# Surrogate-model predictions (not first-principles results)

formula & space group & case & functional & remark & result \\
\hline
hexagonal Sc$_{4}$InC$_{2}$S & P$\bar{6}$m2 & (10$\bar{1}$1) facet & ML-DFT (r2SCAN) & - & work function φ 3.32 eV \\
Ti$_{2}$CCl$_{2}$/1L-MoS$_{2}$ junction & - & - & ML-r2SCAN+rVV10 with HSE06 band edges & this method failed a lab check & φ$_{Bn}$ 0.56 eV \\
orthorhombic zinc tin nitride & Pna2$_{1}$ & - & ML-HSEsol & - & predicted energy band gap 1.39 eV \\
Si$_{0.604}$C$_{0.11}$N$_{0.286}$:H glass (9 at.% H, density 2.424 g/cm³) & - & - & ML-r2SCAN+rVV10 & a learned potential made the glass & elastic modulus (E) 151 GPa \\